compound, space group, functional, remark, minimum lattice thermal conductivity [W/mK]
Bi₂LaNbPt₂, #31, ML-r²SCAN, -, 0.478
O₄Pb₃Rh, #55, ML-r²SCAN, "probably metallic, and in good metals electrons carry most of the heat", 0.466
Ag₂CoMnSr, #119, ML-r²SCAN, "probably metallic, and in good metals electrons carry most of the heat", 0.529
Ag₃O, #162, ML-r²SCAN, "probably metallic, and in good metals electrons carry most of the heat", 0.697
P₂Se₆Sn₃, #166, ML-r2SCAN+rVV10, -, 0.477
BaSmTa2N5, P42/mmc, ML-r²SCAN, -, 1.08
AuGd₂O₆Ta, #14, ML-r²SCAN, -, 0.85
CoGe₂Pd₂V, #115, ML-r²SCAN, "probably metallic, and in good metals electrons carry most of the heat", 0.86
BaF₆SbSr, #163, ML-r2SCAN+U, -, 0.526
AlB₇, #74, ML-r²SCAN, -, 3.10
As₂PPdZn₂, #4, ML-r2SCAN+rVV10, "probably metallic, and in good metals electrons carry most of the heat", 0.735
BaGaRuZn₂, #123, ML-r²SCAN, "probably metallic, and in good metals electrons carry most of the heat", 0.605